Estimates, from a fitted model

For each compound: ML-estimated bulk modulus [GPa]; ML-estimated isotropic shear modulus [GPa]
V$_{2}$N$_{3}$ (Pnma, #62) is 240 125
Co$_{3.9}$Mn$_{0.1}$Ta$_{2}$S$_{9}$ is 47 33.2
HfIn2O5 is 180 74
Co1.46V1.54O4 (Fd-3m) is 170 61
Sr3Cr2WO9 is 160 95
LaCu$_{5}$ is 90 30.5
Y$_{0.25}$Ru$_{0.75}$O$_{2}$H is 150 54
BaBeH$_{4}$ is 33 22.1